Estimates, from a fitted model

Columns: ML-estimated average volume per atom [Å³/atom]; ML-estimated thermal conductivity κ [W/(m K)]; ML-estimated Debye temperature Θ_D [K]
Ti2GeO6: 10.4 5.9 733
Cu$_{4}$Pr$_{3}$Si$_{4}$: 18.2 18.3 383
Mn$_{2}$SF$_{2}$O$_{3}$: 13.2 1.90 356
SrP$_{2}$H$_{12}$C$_{5}$Cl$_{2}$O$_{11}$: 11.2 1.46 310
Ba2KS3: 32 1.91 218
LaTeRh: 25 4.18 216
ZrFe$_{0.1445}$Si$_{0.0255}$Se$_{2}$: 24 2.00 232
K4TeO5: 16.9 1.78 339
Mg$_{3}$Pd$_{2}$Nd: 20 21.3 258
K$_{4}$GeFe$_{8}$P$_{4}$H$_{34}$: 10.7 1.94 356
Ru$_{4}$Co$_{3}$SmO$_{12}$: 10.4 3.59 481
monoclinic Ge$_{2}$MoSe$_{6}$ (space group C2/m): 24 2.54 192
Zn$_{2}$Na$_{4}$Cs$_{2}$O$_{5}$: 17.0 1.41 291
MnGaAu$_{2}$: 16.1 28.6 166
HoAlH5PCl6C5: 18.7 1.56 195
K2AlSeO4F3 (space group Pbcn): 14.7 1.53 340